Surrogate-model predictions

Hf on Si's site next to a vacancy of Si in β-Si3N4 (P63/m) was studied in ML-estimated HSE06, where its pair binding energy (isolated defects minus complex) for Hf$_\text{Si}$[0] + v$_\text{Si}$[0] ⇌ (Hf$_\text{Si}$–v$_\text{Si}$)[0] equals 1.34 eV.
Hf migration by the interstitial mechanism in ZnSe (F-43m) (zinc-blende, charge +2) was studied in surrogate HSE06, where its migration barrier equals 1.46 eV.
Within surrogate r2SCAN, migration of the molybdenum interstitial in orthorhombic disilicon dinitride oxide (charge state +3) is found to have a migration barrier of 0.92 eV.
The oxygen-phosphorus pair (O$_\text{N}$–P$_\text{B}$) in zinc-blende boron nitride was studied in ML-HSE06, where its pair binding energy (isolated defects minus complex) for O$_\text{N}$[+1] + P$_\text{B}$[0] ⇌ (O$_\text{N}$–P$_\text{B}$)[+1] equals 2.21 eV.